GeS2 (germanium disulphide) (space group P-3m1), Fe(Ge) | an ML model of the study of a defect (r2SCAN+rVV10, against HSE06's band edges) (remark: further charges may be stable) | defect's formation energy in mid-gap, under the growth that favours it: 0.63 eV
SrSn0.25Zr0.75O3/NaSb0.5Ta0.5O3 heterojunction on PbZrO3(001) | an ML model of a dielectric-dependent hybrid + SOC (remark: this method failed a lab check) | hole barrier from the first layer into the second: -0.26 eV